Output of a DFT surrogate for materials that may not exist.

amorphous Hf75Ge15Ga10 oxide was studied in ML-r2SCAN+rVV10 (remark: a learned potential made the glass), where its formation energy equals -3.27 eV/atom.

a-BaHfSnO$_x$ (Ba:Hf:Sn = 44:38:18) was studied in ML-r2SCAN+rVV10 (remark: a learned potential made the glass), where its formation energy equals -3.16 eV/atom.

a-As–Te–Se (30 at.% As, 42 at.% Te and 28 at.% Se) was studied in ML-r2SCAN+rVV10 (remark: a learned potential made the glass), where its formation energy equals 0.06 eV/atom.

Within ML-r2SCAN+rVV10, a-Bi–Se–S (56 at.% Bi, 12 at.% Se and 32 at.% S) (remark: a learned potential made the glass) is found to have a formation energy of -0.19 eV/atom.

amorphous Nb76Lu20Si4 oxide was studied in ML-r2SCAN+rVV10 (remark: a learned potential made the glass), where its formation energy equals -3.02 eV/atom.

amorphous Hf33Sb39Se28 was studied in ML-r2SCAN+rVV10 (remark: a learned potential made the glass), where its formation energy equals -0.63 eV/atom.

Within ML-r2SCAN+rVV10, a-LuSiO$_x$ (Lu:Si = 51:49) (remark: a learned potential made the glass) is found to have a formation energy of -3.37 eV/atom.

a-SiNaCaO$_x$ (Si:Na:Ca = 69:27:4) was studied in ML-r2SCAN+rVV10 (remark: a learned potential made the glass), where its formation energy equals -2.87 eV/atom.

amorphous Zn72Hf16Ga12 oxide was studied in ML-r2SCAN+rVV10 (remark: a learned potential made the glass), where its formation energy equals -2.07 eV/atom.

a-Co–Ge–B (56 at.% Co, 6 at.% Ge and 38 at.% B) was studied in ML-r²SCAN (remark: a learned potential made the glass), where its formation energy equals -0.03 eV/atom.

a-TaNbLaHfO$_x$ (Ta:Nb:La:Hf = 41:26:22:11) was studied in ML-r2SCAN+rVV10 (remark: a learned potential made the glass), where its formation energy equals -3.24 eV/atom.

amorphous Ni76Cr14H4N6 at 2.393 g/cm³ was studied in ML-r2SCAN+rVV10 (remark: a learned potential made the glass), where its formation energy equals 0.27 eV/atom.

Within ML-r2SCAN+rVV10, a-Sc–Ge–Si (33 at.% Sc, 48 at.% Ge and 19 at.% Si) (remark: a learned potential made the glass) is found to have a formation energy of -0.33 eV/atom.

amorphous lanthanum barium hafnium oxide (Ba/(La+Ba+Hf) = 0.13, Hf/(La+Ba+Hf) = 0.1) was studied in ML-r2SCAN+rVV10 (remark: a learned potential made the glass), where its formation energy equals -3.60 eV/atom.

Within ML-r2SCAN+rVV10, amorphous yttrium lanthanum oxide (Y$_{0.59}$La$_{0.41}$O$_{1.5}$) (remark: a learned potential made the glass) is found to have a formation energy of -3.74 eV/atom.

TiAlSi metallic glass (atomic ratio Ti:Al:Si = 60:30:10) was studied in ML-r²SCAN (remark: a learned potential made the glass), where its formation energy equals -0.28 eV/atom.